# A fitted model's guesses for materials that may not exist

Calculations on germanium-tellurium-selenium glass (38 at.% Ge, 46 at.% Te and 16 at.% Se) with ML-r2SCAN (remark: a learned potential made the glass) yield a dielectric constant κ (static) of 22.3.

Calculations on amorphous Al57Si43 oxynitride with 12% N with ML-r2SCAN+rVV10 (remark: a learned potential made the glass) yield a formation energy per atom (E_form) of -2.82 eV per atom.